Predictions of a model fitted to DFT for possibly hypothetical materials (not first-principles results):

Co2Ti10N5SeBr2 (P-4m2) by ML-r2SCAN → predicted band gap Eg 0.00 eV
C8H20Se6Po2 (Cc) by ML-r2SCAN+rVV10 → formation energy -0.10 eV atom⁻¹
Zr2CrIrSb2 (R3m) by ML-r2SCAN → bulk modulus 128 GPa
SrCe2O4 (Pnma) by ML-r2SCAN+U → hole effective mass mp* 33 mₑ
non-crystalline Si65H35 (mass density 2.182 g cm⁻³) by ML-r2SCAN (remark: a learned potential made the glass) → static relative permittivity 13.1
ordered In0.5Al0.5N (Pmc21), La at the In position by ML-r2SCAN with HSE06 band edges (remark: further charges may be stable) → transition level ε(−/0) measured from the VBM 3.21 eV
CeTiN (R3) by ML-r2SCAN → unscreened plasma frequency ωp from the r²SCAN functional 1.72 eV
La2SnS (R-3m) by ML-r2SCAN+rVV10 → predicted band gap Eg 0.00 eV
Y3NiGa10 (Pmmm) by ML-r2SCAN → predicted band gap Eg 0.00 eV
VN(100)/1L BiOCl junction by ML-r2SCAN+rVV10 with HSE06 band edges (remark: this method failed a lab check) → n-type barrier height -0.39 eV
amorphous Si76Mg24 oxynitride with 16% N by ML-r2SCAN with HSE06's shift (remark: a learned potential made the glass; this method failed a lab check) → predicted optical gap E_opt from Tauc extrapolation 5.83 eV
LaYO3/PbHfO3 heterostructure (substrate: PrYO3(001)) by an ML model of a dielectric-dependent hybrid with spin–orbit coupling (remark: this method failed a lab check) → conduction band offset (PbHfO3 relative to LaYO3) -2.94 eV
rhombohedral CuAlO2(01-12) with a ZrCoBi(110) overlayer by ML-r2SCAN+rVV10 (remark: this method failed a lab check) → ideal work of separation 1.19 J m⁻²
ZrBi/H-terminated diamond(111) by ML-r2SCAN with HSE06 band edges (remark: this method failed a lab check) → n-type barrier height 4.78 eV
Na4Li2(O2)(SeO4)2 (I4/mmm) by ML-r2SCAN → shear modulus of elasticity 21.6 GPa
Sc4SiSb (P21/m) by ML-PBEsol with spin–orbit coupling → electrical resistivity at 300 K 118 μΩ cm
In0.25Al0.0625Ga0.6875Sb/AlSb on GaSb(110) by ML-HSE06 with spin–orbit coupling (remark: this method failed a lab check) → conduction band offset (AlSb relative to In0.25Al0.0625Ga0.6875Sb) 0.41 eV
Pt in the Ti matrix (T = 550 K) by ML-r2SCAN → free energy change per solute atom on segregation from the bulk to grain boundaries -0.43 eV
W (Pm-3n), dilute Rh solute by ML-r2SCAN → E_sol relative to the pure solute element -0.01 eV
Zr5AgHg2 (I4/mcm), Ag and Hg on each other's sites, charge: 0 by ML-r2SCAN → total energy change on exchanging the positions of two nearby atoms 0.12 eV
Sr3Fe2O6 (102) (I4/mmm), from the bulk band edges by ML-r2SCAN+U → ionization energy 4.29 eV
Ti(H2PO4)2·2H2O (P21/c) by ML-HSE06 → high-frequency dielectric constant 2.55
BaV8O21 (P-1), Zn at the vanadium position by an ML model of the study of a defect (r2SCAN, against HSE06's band edges, with one trapped carrier's self-interaction removed) (remark: further charges may be stable) → E_form (mid-gap Fermi level, growth conditions favoring the defect) 3.74 eV
non-crystalline Si0.5Al0.5O0.93N0.546 by ML-r2SCAN with HSE06's shift (remark: a learned potential made the glass; this method failed a lab check) → predicted optical gap E_opt from Tauc extrapolation 5.25 eV
Ag2W2O7 (P-1), N at the O position by ML-HSE06 (remark: further charges may be stable) → transition level ε(0/+) measured from the VBM 0.29 eV
Tm2MnFe3Pt6 (Pm-3n) by ML-r2SCAN → formation energy -0.73 eV atom⁻¹
K4La3CaBi4 (102) (P4/nmm) by ML-r2SCAN+rVV10 → E_surf 0.47 J m⁻²
non-crystalline In8Te72Se20 (at.%) by ML-r2SCAN+rVV10 (remark: a learned potential made the glass) → modulus of elasticity 20.0 GPa
Ni3Se2(10-11) deposited on Sr2Ta2O7(010) by ML-r2SCAN+rVV10 with HSE06 band edges (remark: this method failed a lab check) → n-type barrier height 1.01 eV
Ti5Al2GaTe (I4mm) by ML-PBEsol → predicted band gap Eg 0.00 eV
Au2Zr2O5Se2 (I4/mmm) by ML-r2SCAN → bulk modulus 116 GPa
CrS2O6 (P42/mnm) by ML-r2SCAN+U → predicted band gap Eg 1.82 eV